Estimated by a model fitted to DFT

crystal & space group & system & theory & remark & result \\
\hline
β-Ga2O3 & - & interstitial F atom as a nearest neighbour of one Cl atom in place of a host O atom & surrogate HSE06 & shallow levels aren't counted & location of ε(+2/+1) above the valence band edge 0.34 eV \\
SnO & P4/nmm & Hf atom at an interstitial site, q = +2, tetragonal & surrogate r2SCAN & - & activation energy for migration 1.35 eV \\
zinc-blende InP & - & La_In-V_In complex & ML-HSE06 & shallow levels aren't counted & (-2/-3) level measured from the valence band maximum 1.03 eV \\
4H-SiC & - & nearest-neighbor pair of zirconium substituting for silicon and substitutional arsenic on the carbon sublattice & estimated HSE06 & - & binding energy (attraction positive) for As_C(+1) + Zr_Si(-1) + e⁻ → As_C–Zr_Si(-1) 0.87 eV \\